Properties predicted by machine learning (not calculations):

According to ML-r²SCAN, the (11-22) surface of Hf2V3Si (space group P63/mmc) has an electron work function of 3.82 eV.

At the ML-r2SCAN+rVV10 level, monolayer ZrNCl on Cd(0001) shows an unrelaxed work of adhesion of 0.36 J/m².

At the ML-r²SCAN level, the (100) surface of Ta7(Ir2O7)8 (space group P-1) shows a surface formation energy of 1.19 J/m².

At the ML-r²SCAN level, Sc5Re8WC3 (space group I4mm) shows a modulus of rigidity (G) of 119 GPa.

At the ML-r2SCAN on a learned potential's paths level, diffusion of interstitial Ru in ruthenium monosilicide (space group P213) (path: the easiest) shows a migration energy ΔE_m of 0.92 eV.

At the ML-HSE level, the (0001) surface of BaSnTeO6 (space group P312) (from the bulk band edges) shows a VBM depth below vacuum of 5.51 eV.

At the ML-r²SCAN level, Sc4ZnPd3 (space group P4/mmm) shows a Drude plasma energy ħΩ_p of 5.35 eV.

At the ML-r²SCAN level, a-Zn0.78P0.22O1.33 (remark: a learned potential made the glass) shows a total dielectric constant (electronic + ionic) of 10.3.

According to ML-r2SCAN+rVV10 with HSE06 band edges, P4/mbm Nb3Si2(110) on Fm-3m Rb2O(111) (remark: this method failed a lab check) has an n-type SBH of 1.38 eV.

According to ML-r²SCAN, the interface between MoOs and ZrO2, interfacial oxygen 4.5 nm⁻² (remark: a learned potential made the glass) has an unrelaxed W_sep of 3.14 J/m².

At the ML-r²SCAN level, Si and S on each other's sites in Si2S3 (space group P21/m) (charge: 0) shows a total energy change on exchanging the positions of two nearby atoms of 3.96 eV.

At the ML-r2SCAN+rVV10 with HSE06 band edges level, cubic MgSe2(100) covered by hexagonal WC(11-20) (remark: this method failed a lab check) shows an n-type SBH of 1.76 eV.